Estimates for ideal, clean interfaces

ML-r2SCAN+rVV10 predicts that hexagonal Ti₂GaC(0001)/inverse perovskite Ti₃AlN(110) has a work of separation of 3.8 J/m².
ML-r2SCAN+rVV10 predicts that Co2Si-type dinickel germanide (100)/B2 LiTl(100) has a work of separation of 1.98 J/m².
ML-r2SCAN+rVV10 predicts that NaCl-type indium monotelluride (110)/tetragonal cadmium tin phosphide (101) (remark: this method failed a lab check: work of separation) has a work of separation of 0.75 J/m².
ML-r2SCAN+rVV10 gives cubic LaPd₃(111)/hexagonal niobium nitride (101̄1) a work of separation of 2.84 J/m².